Estimated by a model fitted to DFT

| compound | symmetry | system | theory | result |
|---|---|---|---|---|
| alpha-quartz SiO₂ | P3₂21 | Crᵢ-C_{O} complex | ML-estimated hybrid DFT (HSE06) | association energy for (C_{O}-Crᵢ)⁰ formed from C_{O}⁰ + Crᵢ⁰ (> 0 is attractive) 3.69 eV |
| α-Al₂O₃ | - | Coᵢ-V_{O} complex | ML-hybrid DFT (HSE06) | association energy for (V_{O}-Coᵢ)⁺¹ formed from V_{O}⁰ + Coᵢ⁺¹ (> 0 is attractive) 1.34 eV |
| monoclinic HfO₂ | P2₁/c | Mo_{Hf}-In_{Hf} complex | ML-hybrid DFT (HSE06) | association energy for Fermi level at the host's own trapped hole's level (> 0 is attractive) -0.08 eV |
| rutile GeO2 | P42/mnm | Lu on Ge's site next to Si on Ge's site | estimated hybrid DFT (HSE06) | association energy for neutral defects (> 0 is attractive) 0.3 eV |
| hexagonal GaN | - | defect pair of a vanadium interstitial and a gallium vacancy | ML-hybrid DFT (HSE06) | association energy for EF at midgap (> 0 is attractive) 5.24 eV |
| bixbyite In₂O₃ | - | Se_{O}-N_{O} complex | surrogate hybrid DFT (HSE06) | association energy for (N_{O}-Se_{O})⁺¹ formed from N_{O}⁺¹ + Se_{O}⁰ (> 0 is attractive) 1.21 eV |
| h-BN | - | Cuᵢ-Ag_{B} complex | ML-estimated hybrid DFT (HSE06) | association energy for (Ag_{B}-Cuᵢ)⁺¹ formed from Ag_{B}⁰ + Cuᵢ⁺¹ (> 0 is attractive) 2.73 eV |
| 3C-SiC | F4̄3m | Liᵢ-P_{Si} complex | estimated hybrid DFT (HSE06) | association energy for EF at the VBM (> 0 is attractive) -0.53 eV |
| zinc-blende InP | F4̄3m | W_{In}-Li_{In} complex | surrogate hybrid DFT (HSE06) | association energy for EF at midgap (> 0 is attractive) 1.45 eV |
| HfZrO4 | Pc | Ta on Zr's site next to interstitial Hf, an ordered alloy | ML-hybrid DFT (HSE06) | association energy for (Ta_{Zr}-Hfᵢ)⁺³ formed from Ta_{Zr}⁺¹ + Hfᵢ⁺² (> 0 is attractive) 0.13 eV |
| diamond cubic Si | - | Nᵢ-B_{Si} complex | ML-predicted hybrid DFT (HSE06) | association energy for (B_{Si}-Nᵢ)⁰ formed from B_{Si}⁻¹ + Nᵢ⁺¹ (> 0 is attractive) 1.24 eV |
| diamond-cubic Ge | Fd3̄m | Zn_{Ge}-Si_{Ge} complex | ML-estimated hybrid DFT (HSE06) | association energy for (Si_{Ge}-Zn_{Ge})⁻² formed from Si_{Ge}⁰ + Zn_{Ge}⁻² (> 0 is attractive) -0.05 eV |
| InGaZnO₄ | P2/m | Gaᵢ-V_{O} complex, alloy in an ordered configuration | surrogate hybrid DFT (HSE06) | association energy for (V_{O}-Gaᵢ)⁺⁵ formed from V_{O}⁺² + Gaᵢ⁺³ (> 0 is attractive) -1.44 eV |
| β-Si₃N₄ | - | Ti_{Si}-S_{N} complex | ML-estimated hybrid DFT (HSE06) | association energy for (S_{N}-Ti_{Si})⁻¹ formed from S_{N}⁰ + Ti_{Si}⁻¹ (> 0 is attractive) 1.48 eV |
| HfSiO4 | I41/amd | Al on Hf's site next to W on Hf's site | surrogate hybrid DFT (HSE06) | association energy for (Al_{Hf}-W_{Hf})⁰ formed from Al_{Hf}⁻¹ + W_{Hf}⁺¹ (> 0 is attractive) 0.39 eV |
| 2H-MoS2 | P63/mmc | Hf on Mo's site next to interstitial Ni | ML-hybrid DFT (HSE06) | association energy for (Hf_{Mo}-Niᵢ)⁻¹ formed from Hf_{Mo}⁻² + Niᵢ⁺¹ (> 0 is attractive) 1.11 eV |
| monoclinic Ga₂O₃ | - | Coᵢ-Cl_{O} complex | ML-hybrid DFT (HSE06) | association energy for EF at the CBM (> 0 is attractive) -0.52 eV |
| wurtzite AlN | P6₃mc | Alᵢ-Cl_{N} complex | ML-hybrid DFT (HSE06) | association energy for neutral defects (> 0 is attractive) 1.46 eV |
| alpha-SnO | - | Nᵢ-F_{O} complex | ML-hybrid DFT (HSE06) | association energy for (F_{O}-Nᵢ)⁺² formed from F_{O}⁺¹ + Nᵢ⁺¹ (> 0 is attractive) -0.07 eV |
| C | Fd3̄m | Pt_{C}-Be_{C} complex | ML-hybrid DFT (HSE06) | association energy for (Be_{C}-Pt_{C})⁰ formed from Be_{C}⁻¹ + Pt_{C}⁺¹ (> 0 is attractive) 5.66 eV |
| Cu₂O | Pn3̄m | Ti_{Cu}-Fe_{Cu} complex | estimated hybrid DFT (HSE06) | association energy for EF at the CBM (> 0 is attractive) 0.36 eV |
| monoclinic ZrO₂ | - | Naᵢ-Hᵢ complex | ML-predicted hybrid DFT (HSE06) | association energy for (Hᵢ-Naᵢ)⁰ formed from Hᵢ⁻¹ + Naᵢ⁺¹ (> 0 is attractive) 0.5 eV |
| anatase TiO2 | I41/amd | Si on Ti's site next to interstitial H | estimated hybrid DFT (HSE06) | association energy for EF at midgap (> 0 is attractive) 0.24 eV |
| wurtzite ZnO | - | Li_{Zn}-Be_{Zn} complex | estimated hybrid DFT (HSE06) | association energy for (Be_{Zn}-Li_{Zn})⁻¹ formed from Be_{Zn}⁰ + Li_{Zn}⁻¹ (> 0 is attractive) 0.03 eV |
| ZB GaAs | - | Hᵢ-Ca_{Ga} complex | ML-predicted hybrid DFT (HSE06) | association energy for EF at the VBM (> 0 is attractive) 0.79 eV |